Machine-learning estimates, not calculations

| formula | space group | system | theory | remark | result |
|---|---|---|---|---|---|
| rhombohedral perovskite LaAlO3 | - | W on Al's site next to Zr on Al's site | ML-estimated HSE06 | shallow levels aren't counted | 0/-1 ionization level above the VBM 5.27 eV |
| bixbyite In2O3 | Ia-3 | Ga-on-In substitution and an empty O lattice site on neighbouring sites | estimated HSE06 | - | pair binding energy for a Fermi level at mid-gap 0.49 eV |
| α-Al2O3 | - | first-neighbour pair formed by Zn occupying one Al site and one Lu atom in place of a host Al atom | estimated HSE06 | - | binding energy with pair and constituents neutral 0.28 eV |
| diamond | - | single O interstitial with the Ni_i defect as its nearest neighbour | surrogate HSE06 | - | binding energy (Fermi level at the conduction band's bottom) 0.82 eV |
| SiO2 | P3221 | Hf migration by the interstitial mechanism, α-quartz, charge 0 | ML-predicted r2SCAN | - | energy barrier for diffusion (excluding formation) 1.03 eV |
| 4H-SiC | - | Mg_Si-Si_C complex | ML-estimated HSE06 | shallow levels aren't counted | transition level for +5/+3 relative to the VBM 0.1 eV |
| monoclinic ZrO2 | - | nearest-neighbor pair of a C_i interstitial and a Sc_Zr substitution | ML-predicted HSE06 | - | binding energy of the pair in charge state +3 1.47 eV |
| HfO2 | Pca21 | Sc_Hf substitutional defect immediately neighbouring Lu substituting for Hf | surrogate HSE06 | - | binding energy (positive if they attract) (Lu_Hf(0) + Sc_Hf(0) → Lu_Hf–Sc_Hf(0)) 0.83 eV |
| diamond cubic Si | - | complex of a vanadium substitutional and a cobalt interstitial defect | ML-estimated HSE06 | shallow levels aren't counted | (+1/0) CTL above the VBM 0.49 eV |
| wurtzite ZnO | - | single Zn vacancy immediately neighbouring Hf at a site normally held by Zn | ML-predicted HSE06 | - | binding energy with pair and constituents neutral 5.46 eV |
| CaF2 | - | +2 state of Mo on interstitial sites, fluorite-type | surrogate HSE06 | - | migration enthalpy 2.04 eV |
| w-AlN | - | As_N-Sc_Al complex | ML-estimated HSE06 | - | complex binding energy with E_F at the valence band's top 0.66 eV |
| hafnon, HfSiO4 | - | O substituting for Si adjacent to one Cd atom in place of a host Hf atom | estimated HSE06 | shallow levels aren't counted | transition level for -3/-4 relative to the VBM 5.16 eV |
| hexagonal La2O3 | - | V_La defect with an extra Mn atom between lattice sites as its nearest neighbour | ML-predicted HSE06 | shallow levels aren't counted | -3/-4 transition level relative to the CBM (downward) 0.26 eV |
| zinc-blende GaAs | - | one Al atom in place of a host Ga atom with the Cu-on-Ga substitution as its nearest neighbour | surrogate HSE06 | - | binding energy of the pair in charge state -1 0.02 eV |
| beta-Ga2O3 | - | complex of C occupying one Ga site and an empty O lattice site at nearest-neighbour separation | surrogate HSE06 | - | binding energy for C_Ga(+1) + v_O(+2) → C_Ga–v_O(+3) 0.85 eV |
| zinc-blende InP | F-43m | nearest-neighbor pair of Lu replacing an In atom and Ga replacing a P atom | surrogate HSE06 | - | charge-neutral pair binding energy 0.17 eV |
| rutile TiO2 | - | interstitial H directly beside Mo occupying one Ti site | ML-HSE06 | - | binding energy (attraction positive) for Mo_Ti(+2) + H_i(+1) → Mo_Ti–H_i(+3) 0 eV |
| cubic Sc2O3 | Ia-3 | single Hf atom replacing Sc and a single Ge atom replacing Sc side by side | ML-estimated HSE06 | - | binding energy, neutral complex from neutral partners 2.37 eV |
| β-Si3N4 | - | Ga-on-Si substitution in the first coordination shell of substitutional Br on the N site | ML-predicted HSE06 | - | binding energy for E_F pinned at the conduction band's bottom -0.66 eV |
| BeO | - | substitutional Ti on the Be sublattice diffusing with a Be vacancy in charge state -2, wurtzite | surrogate r2SCAN | - | migration enthalpy 2.2 eV |
| bulk 2H-WSe2 | - | In at a site normally held by W immediately neighbouring an interstitial N atom | ML-estimated HSE06 | shallow levels aren't counted | ε(+1/0) referenced to the valence band edge 0.15 eV |
| tetragonal SrTiO3 | - | nearest-neighbour pair of a single H interstitial and Al on the Sr sublattice | ML-predicted HSE06 | - | energy lowering upon pairing, Al_Sr(0) + H_i(+1) → Al_Sr–H_i(+1) 0.33 eV |
| wurtzite GaN | - | nearest-neighbor pair of a potassium interstitial and zinc in place of one gallium atom | estimated HSE06 | - | binding energy (positive if they attract) (Fermi level at the conduction band's bottom) 0.72 eV |